Surrogate-model predictions

| compound | theory | work of interfacial separation [J m⁻²] |
|---|---|---|
| rhombohedral RbNdO2 (0001)/thortveitite-type In2Si2O7 (010) interface | ML-r²SCAN+rVV10 | 0.9 |